Learned estimates of DFT results for materials that may not exist (not first-principles results)

With ML-DFT-r2SCAN, we obtain for LaCa in contact with Al$_2$O$_3$ (remark: a learned potential made the glass; this method failed a lab check) an effective work function of 3.32 eV.

Calculations on ordered Sc$_{0.5}$Al$_{0.5}$N (P6$_3$mc) with ML-DFT-r2SCAN yield a mean lattice thermal conductivity with one isotope of each element at 300 K by the Boltzmann equation in r2SCAN of 63 W/(m K).

With ML-DFT-r2SCAN, we obtain for Pd$_3$Pb/AlN(000-1) an interface energy of 1.96 J/m².

Calculations on a (001)-oriented Cs$_4$AsS$_5$ surface (C2/m) with ML-DFT-r2SCAN yield a surface energy of 0.16 J/m².

With ML-DFT-r2SCAN, we obtain for a dilute Mg solute in Rh (Fm-3m) a heat of solution from its element of -0.83 eV.

With ML-DFT-r2SCAN, we obtain for CaSiRuAl (P4/nmm) a shear modulus of 46.1 GPa.

With ML-DFT-r2SCAN, we obtain for amorphous SiO2/HfO2 with an oxide layer of 50% Ta and 50% Na, at 10.9×10¹⁴ cations/cm² (remark: a learned potential made the glass; this method failed a lab check; the HfO2 is largely crystalline) a threshold shift of -0.989 V.

With ML-r2SCAN+rVV10, we obtain for Ba2MgPbCl8 (Fddd) an estimated band gap of 4.67 eV.